According to ML-r2SCAN, a dilute Ba solute in Ta [Im-3m] has a heat of solution ΔH_sol from the pure element of 5.0 eV.
According to ML-r2SCAN, tetragonal Cu2ZnSiO4 [#121] has an ω_p of 0.9 eV.
According to ML-r2SCAN, Hf2Sc2In2Si3P [Pmmm] has an ω_p of 3.8 eV.
At the ML-r2SCAN level, rhombohedral CaHf3Ti8Al2Pd2 [#166] shows an ω_p of 1.9 eV.
According to ML-r2SCAN+rVV10, a neutral missing K atom in cubic K3TeF [#221] (K-rich limit) has a formation energy of 2.6 eV.
At the ML-r2SCAN+D3 level, amorphous Ge27Sb25Si10Se38 (remark: a learned potential made the glass) shows a formation energy of -0.1 eV atom⁻¹.
According to ML-HSE06 + spin-orbit coupling, an In0.25Al0.6875Ga0.0625As/GaAs1−xPx (x = 0.375) heterostructure (substrate: AlAs0.0625P0.9375(001)) (remark: this method failed a lab check) has a VBO (first layer relative to the second layer) of -0.1 eV.
According to ML-r2SCAN, tetragonal Pd2CuAl3 [#123] has an enthalpy of formation of -0.7 eV atom⁻¹.
At the ML-r2SCAN level, PbTi on amorphous ZrO2 with 7 O/nm² between them (remark: a learned potential made the glass; this method failed a lab check) shows an effective workfunction Φ_eff of 4.0 eV.
According to ML-r2SCAN, Si(001) contacted by ScPd has an energy per unit interface area of 0.2 J/m^2.
According to ML-HSE06, triclinic Zn8Si18O41(NdO3)2 [#1] (remark: 4f levels left out) has a predicted E_gap of 5.6 eV.
According to ML-r2SCAN, Zn4B6O12Se [I-43m] has a hole effective mass m_p* of 5 m_0.
According to ML-r2SCAN+rVV10, monoclinic TlCuSbSe3 [#11] has an enthalpy of formation of -0.3 eV atom⁻¹.
At the ML-r2SCAN+rVV10 level, amorphous Cu47Si39Hf11Ca3 oxide (remark: a learned potential made the glass) shows a formation energy of -2.5 eV atom⁻¹.
At the ML-r2SCAN with HSE06's shift level, amorphous 69.3SiO2–23.5Al2O3–7.2B2O3 (mol%) (remark: a learned potential made the glass; this method failed a lab check) shows a predicted Tauc optical gap of 6.6 eV.
At the ML-r2SCAN+rVV10 level, Sr7TaTe16 [I-4] shows a modulus of rigidity (G) of 15 GPa.
According to ML-HSE06 on a learned potential's paths, Ag diffusing interstitially in tetragonal silver gallium diselenide [#122] (ion charge: 1, path: the easiest) has an activation energy for migration of 0.0 eV.
At the ML-HSE06 + spin-orbit coupling level, a Si1−xGex (x = 0.875)/Si1−xGex (x = 0.5625) heterostructure (substrate: Si0.3125Ge0.6875(001)) (remark: this method failed a lab check) shows a VBO (first layer relative to the second layer) of 0.3 eV.
At the ML-r2SCAN+rVV10 level, rock salt-structured VN(001) covered by CuAu(101) (remark: this method failed a lab check) shows a work of separation of 1.6 J/m^2.
At the ML-r2SCAN with hybrid band edges level, amorphous Zn0.6Lu0.4O1.2 on monolayer MoSe2 (remark: a learned potential made the glass; this method failed a lab check) shows a CBO (insulator relative to the semiconductor) of 1.2 eV.
At the ML-r2SCAN+rVV10 level, orthorhombic Sr3Pd2Sb3 [#63] shows an enthalpy of formation of -1.0 eV atom⁻¹.
At the ML-r2SCAN+U+rVV10 level, KCoVBr6 [C2] shows a hole effective mass m_p* of 5 m_0.
According to ML-r2SCAN+rVV10 with HSE06 band edges, a P substitutional on Si in tetragonal Cu2CdSiTe4 [#121] (in the growth environment that most promotes this defect) (remark: further charges may be stable) has a formation energy (E_F = E_g/2) of 1.8 eV.
At the ML model of a dielectric-dependent hybrid + spin-orbit coupling level, a LaGaO3/NaTaO3 heterostructure (substrate: Ba0.5Sr0.5Zr0.25Ge0.75O3(001)) (remark: this method failed a lab check) shows a VBO (first layer relative to the second layer) of 0.2 eV.
At the ML-r2SCAN level, Hf3Si on amorphous HfO2 (remark: a learned potential made the glass) shows an unrelaxed work of separation of 3.5 J/m^2.
According to ML-r2SCAN+rVV10, double-layer PbCl2 (remark: this method failed a lab check) has a work of separation of 0.25 J/m^2.
According to ML-r2SCAN+rVV10, amorphous 64HfO2–36SiO2 (mol%) (remark: a learned potential made the glass) has a formation energy of -3.4 eV atom⁻¹.
At the ML-HSE06 level, trigonal Mo3O4S2 [#156] shows a predicted E_gap of 1.5 eV.
At the ML-r2SCAN level, the (110) surface of MnTb [Pm-3m] shows an E_ads(C) from r2SCAN of 1.4 eV.
According to an ML model of a dielectric-dependent hybrid + spin-orbit coupling, a PbHfO3/KNbO3 heterostructure (substrate: AgTaO3(001)) (remark: this method failed a lab check) has a VBO (first layer relative to the second layer) of 0.9 eV.
According to ML-r2SCAN+rVV10, Sr2Sn(100) on a CuInSe2(101) substrate (remark: this method failed a lab check) has a work of separation of 1.4 J/m^2.
At the ML-r2SCAN+rVV10 with HSE06 band edges level, ML InSe/Ru(11-20) (remark: this method failed a lab check) shows an n-type Schottky barrier height of 1.0 eV.